Machine-learning estimates, not calculations

{"compound": "VIr3(111)/Pt(100) interface", "method": "ML-estimated r2SCAN+rVV10", "work of separation per unit area [J/m^2]": 4.9}
{"compound": "Ti3AlN(110)/Na2HgO2(110) interface", "method": "ML-estimated r2SCAN+rVV10", "remark": "this method failed a lab check: work of separation", "work of separation per unit area [J/m^2]": 4.3}
{"compound": "YB6(111)/Ag2BaS2(0001) interface", "method": "ML-estimated r2SCAN+rVV10", "remark": "this method failed a lab check: work of separation", "work of separation per unit area [J/m^2]": 0.8}
{"compound": "V3Sb(110)/LaPb3(110) interface", "method": "ML-estimated r2SCAN+rVV10", "work of separation per unit area [J/m^2]": 3.1}
{"compound": "P-6m2 WC(10-10) on Fm-3m La(111)", "method": "ML-estimated r2SCAN+rVV10", "work of separation per unit area [J/m^2]": 3.9}
{"compound": "W2B(101)/HoTl(110) interface", "method": "ML-estimated r2SCAN+rVV10", "work of separation per unit area [J/m^2]": 3.5}
{"compound": "NbSe2(0001)/CuS(0001) interface", "method": "ML-estimated r2SCAN+rVV10", "work of separation per unit area [J/m^2]": 0.9}
{"compound": "Hf(0001) on δ-MoN-type MoN(10−11)", "method": "ML-estimated r2SCAN+rVV10", "remark": "this method has passed no lab check, and failed one on pairs that react", "interface separation energy [J/m^2]": 4.7}